Estimated by a model fitted to DFT

Within ML-predicted HSE06, Mg on Si's site next to interstitial Mn in 4H-SiC is found to have a binding energy for Mg_Si(-1) + Mn_i(+2) → Mg_Si–Mn_i(+1) of 2.88 eV.

Within ML-estimated HSE06, a nearest-neighbor pair of gallium in place of one silicon atom and boron at a silicon site in β-Si3N4 is found to have a binding energy for B_Si(0) + Ga_Si(0) → B_Si–Ga_Si(0) of 0.66 eV.

Cd substituting for Ge next to a La atom occupying a Ge site in rutile GeO2 in P42/mnm was studied in ML-HSE06, where its binding energy (positive if they attract) (Cd_Ge(-1) + La_Ge(-1) → Cd_Ge–La_Ge(-2)) equals 0.19 eV.

Cu on Ga's site next to Sr on Ga's site in wurtzite GaN was studied in ML-estimated HSE06, where its complex binding energy for total charge -3 equals -0.69 eV.

Within estimated HSE06, Li on Zn's site next to Sc on Zn's site in wurtzite ZnO is found to have a binding energy (positive if they attract) (Li_Zn(-1) + Sc_Zn(+1) → Li_Zn–Sc_Zn(0)) of 0.59 eV.

The Be_Ga-Ta_Ga complex in CuAu-type InGaAs2 (an ordered alloy) was studied in surrogate HSE06, where its binding energy associated with Be_Ga(-1) + Ta_Ga(+1) → Be_Ga–Ta_Ga(0) equals 0.33 eV.

Arsenic on the nitrogen site paired with interstitial beryllium in wurtzite AlN was studied in ML-estimated HSE06, where its binding energy (positive if they attract) (As_N(0) + Be_i(0) → As_N–Be_i(0)) equals 0.46 eV.

The nearest-neighbour configuration of As on the Ga sublattice and one Cl atom in place of a host Sb atom in zinc-blende GaSb was studied in ML-predicted HSE06, where its energy gain upon As_Ga(+1) + Cl_Sb(+1) → As_Ga–Cl_Sb(+2) equals 0.97 eV.